crystal, symmetry, case, theory, remark, result
SbTa2, #164, -, ML-DFT-PBEsol, -, resistivity at 300 K 31 μΩ cm
HgMg2S3, #9, -, ML-HSEsol, -, static permittivity 9
Hg4MgSe5, #82, -, ML-G0W0 with spin-orbit coupling, -, predicted band gap 0.4 eV
InP(111)B covered by Ti(10-10), -, -, ML-r2SCAN+rVV10 with HSE06 band edges, this method failed a lab check, electron barrier 0.5 eV
HfK2Te3, #14, temperature: 300, ML-r2SCAN+rVV10, -, mean lattice thermal conductivity with one isotope of each element at 300 K by the Boltzmann equation in r2SCAN 0.6 W/(m K)
HfLuN2(01-15), #166, -, ML-DFT-r2SCAN, -, work function 2.6 eV
amorphous 70.8SiO2-18.6La2O3-5.6B2O3-5ZrO2 (mol%), -, -, ML-r2SCAN+rVV10, a learned potential made the glass, density 3.8 g/cm³
BaGaSrZn, #216, -, ML-DFT-r2SCAN, -, predicted band gap 0.0 eV
W5N2, C2/c, (11-1) surface, ML-DFT-PBEsol, -, surface energy 3.1 J/m²
Ti3Nb13, P21212, -, ML-DFT-r2SCAN, -, shear modulus 25 GPa
a-Ge21Sb44Se35, -, -, ML-r2SCAN+rVV10, a learned potential made the glass, density 5.4 g/cm³
Pd2STe3(112), #12, -, ML-DFT-r2SCAN, -, work function 5.0 eV
alpha-Ta, -, dilute-limit Ga incorporation, ML-DFT-r2SCAN, -, heat of solution from its element -0.4 eV
In2MgO6V, #1, -, ML-r2SCAN+U, -, hole mass 7 m_e
Eu2Re6S11, #167, substitutional C impurity at the Eu site, "an ML model of the study of a defect (r2SCAN+rVV10, against HSE06's band edges)", further charges may be stable, "defect's formation energy in mid-gap, under the growth that favours it 3.0 eV"
PbO(100) covered by TiAl(001), -, -, ML-r2SCAN+rVV10 with HSE06 band edges, this method failed a lab check, electron barrier 0.4 eV